## Ga2AsP (R3m), neutral As vacancy (V_{As}), arsenic-rich environment
ML-r²SCAN+rVV10 results
ΔEf: 3.77 eV

## GaAl3As4 (P-43m), neutral Al vacancy, Al-rich
ML-DFT-r2SCAN results
ΔEf: 4.60 eV

## LaPdHg (P-62m), neutral La vacancy, La-rich
ML-DFT-r2SCAN results
ΔEf: 3.15 eV

## Fe5Co3Ni6Te7 (iron cobalt nickel telluride) (P-4m2), neutral Te vacancy (V_{Te}), tellurium-rich environment
ML-DFT-r2SCAN results
ΔEf: 2.52 eV

## Hf3WO8 (hafnium tungsten oxide) (P-1), neutral W vacancy (V_{W}), tungsten-rich environment
ML-DFT-r2SCAN results
ΔEf: 2.72 eV

## RhCa intermetallic (Pnma), neutral Rh vacancy (V_{Rh}), rhodium-rich environment
ML-DFT-r2SCAN results
ΔEf: 0.85 eV

## Ni2SiSe4 (I4/mmm), neutral Se vacancy (V_{Se}), selenium-rich environment
ML-DFT-r2SCAN results
ΔEf: 1.77 eV

## BaCaIr2Si2 (barium calcium iridium silicide) (P4mm), neutral Si vacancy (V_{Si}), silicon-rich environment
ML-DFT-r2SCAN results
ΔEf: 3.51 eV

## Ti2UO6 (titanium uranium oxide) (Amm2), neutral O vacancy (V_{O}), oxygen-rich environment
ML-DFT-r2SCAN results
ΔEf: 5.56 eV

## Li2AlGaO4 (lithium aluminum gallium oxide) (C2/c), neutral Ga vacancy (V_{Ga}), gallium-rich environment
ML-DFT-r2SCAN results
ΔEf: 9.44 eV

## N2TiAs5B2 (P4/mbm), neutral Ti vacancy (V_{Ti}), titanium-rich environment
ML-DFT-r2SCAN results
ΔEf: 4.68 eV

## infinite-layer BaFeO2, neutral Ba vacancy (V_{Ba}), barium-rich environment
ML-DFT-r2SCAN results
ΔEf: 4.56 eV

## Sr6Gd4Y2O15 (strontium gadolinium yttrium oxide) (R-3m), neutral O vacancy (V_{O}), oxygen-rich environment
ML-DFT-r2SCAN results
ΔEf: 6.71 eV

## NaCa2LaS4 (sodium calcium lanthanum sulfide) (P2/m), neutral S vacancy (V_{S}), sulfur-rich environment
ML-r²SCAN+rVV10 results
ΔEf: 5.11 eV

## PtTi35N36 (platinum titanium nitride) (P4/mmm), neutral N vacancy (V_{N}), nitrogen-rich environment
ML-DFT-r2SCAN results
ΔEf: 0.11 eV

## NaWS3 (sodium tungsten sulfide) (Pm-3m), neutral S vacancy (V_{S}), sulfur-rich environment
ML-DFT-r2SCAN results
ΔEf: 1.18 eV

## SrPdTe (strontium palladium telluride) (P213), neutral Te vacancy (V_{Te}), tellurium-rich environment
ML-DFT-r2SCAN results
ΔEf: 3.38 eV

## CrRhS3 (R-3), neutral S vacancy, S-rich
ML-r²SCAN+rVV10 results
ΔEf: 2.93 eV

## MgHfTi2P4 (Imma), neutral Ti vacancy, Ti-rich
ML-DFT-r2SCAN results
ΔEf: 3.44 eV

## TiAl9In2 intermetallic (P4/mmm), neutral In vacancy (V_{In}), indium-rich environment
ML-DFT-r2SCAN results
ΔEf: 0.18 eV

## SrSi2S5 (I-42d), neutral S vacancy, S-rich
ML-DFT-r2SCAN results
ΔEf: 2.22 eV

## MnPdCCl2O2 (P21/c), neutral Mn vacancy (V_{Mn}), manganese-rich environment
ML-DFT-r2SCAN results
ΔEf: 4.61 eV

## Sc12Bi6Se4SO (R3m), neutral O vacancy (V_{O}), oxygen-rich environment
ML-DFT-r2SCAN results
ΔEf: 5.50 eV

## Na2MnV2Se6 (sodium manganese vanadium selenide) (C2/m), neutral Na vacancy (Vac_{Na}), sodium-rich environment
ML-DFT-r2SCAN results
ΔEf: 2.42 eV

## Sr2Ca3P4 (strontium calcium phosphide) (P-3m1), neutral Sr vacancy (V_{Sr}), strontium-rich environment
ML-r²SCAN+rVV10 results
ΔEf: 4.70 eV

## Sc7NbN8 (scandium niobium nitride) (Amm2), neutral N vacancy (V_{N}), nitrogen-rich environment
ML-DFT-r2SCAN results
ΔEf: 3.76 eV

## Ti2MgN (titanium magnesium nitride) (P63/mmc), neutral Mg vacancy (V_{Mg}), magnesium-rich environment
ML-DFT-r2SCAN results
ΔEf: 2.20 eV

## La3CrWO6Se3 (P63/m), neutral Se vacancy (V_{Se}), selenium-rich environment
ML-DFT-r2SCAN results
ΔEf: 2.61 eV

## Sr5Sn2N6 (strontium tin nitride) (P212121), neutral N vacancy (V_{N}), nitrogen-rich environment
ML-DFT-r2SCAN results
ΔEf: 0.91 eV

## Rb3GeTe3 (C2/c), neutral Te vacancy (V_{Te}), tellurium-rich environment
ML-r²SCAN+rVV10 results
ΔEf: 1.54 eV

## CuSe2 (R3m), neutral Se vacancy, Se-rich
ML-r²SCAN+rVV10 results
ΔEf: 0.59 eV

## Sr2PdO3 (strontium palladium oxide) (Immm), neutral O vacancy (V_{O}), oxygen-rich environment
ML-DFT-r2SCAN results
ΔEf: 2.94 eV